Machine-learning estimates, not calculations

Task: estimate the ML-r2SCAN+rVV10 result for ZrGeO<sub>4</sub>(103) deposited on RuAs<sub>2</sub>(010).
Answer: W<sub>sep</sub> 0.9 J/m²

Q: What does ML-r2SCAN+rVV10 give for Ti<sub>2</sub>GaN(0001) deposited on MoB(001)?
A: The W<sub>sep</sub> is 5.4 J/m².

Task: estimate the ML-r2SCAN+rVV10 result for Fm-3m MgS(100) on Ima2 Sr2In2O5(100).
Answer: W<sub>sep</sub> 1.5 J/m²

Q: What does ML-r2SCAN+rVV10 give for Mg(0001) deposited on LaCd(100)?
A: The W<sub>sep</sub> is 1.4 J/m².

Q: What does ML-r2SCAN+rVV10 give for C2/m CuNbO3(110) on Pnma YF3(010)?
A: The W<sub>sep</sub> is 0.8 J/m².

Task: estimate the ML-r2SCAN+rVV10 result for LuIr<sub>2</sub>(100) deposited on Ta<sub>2</sub>AlC(0001).
Answer: W<sub>sep</sub> 5.2 J/m²

Task: estimate the ML-r2SCAN+rVV10 result for Pnma SrIn2O4(001) on R-3m Th3N4(0001).
Answer: W<sub>sep</sub> 1.5 J/m²

Q: What does ML-r2SCAN+rVV10 give for V<sub>3</sub>Sb(110) deposited on BaMoO<sub>3</sub>(110)?
A: The W<sub>sep</sub> is 3.4 J/m².

Task: estimate the ML-r2SCAN+rVV10 result for Fm-3m InTe(100) on P4132 Ta3Al2C(100).
Answer: W<sub>sep</sub> 1.9 J/m²

Q: What does ML-r2SCAN+rVV10 give for V(110) in contact with corundum-structured In<sub>2</sub>O<sub>3</sub>(0001) (remark: this method failed a lab check: a work of adhesion's change between two substrates)?
A: The W<sub>sep</sub> is 4.6 J/m².

Q: What does ML-r2SCAN+rVV10 give for P63/mcm Ti5Si3(0001) on Fm-3m Cs2SnCl6(111) (remark: this method failed a lab check: work of separation)?
A: The W<sub>sep</sub> is 2 J/m².

Q: What does ML-r2SCAN+rVV10 give for Cmcm NbB(001) on Pnnm PtGe2(010)?
A: The W<sub>sep</sub> is 3 J/m².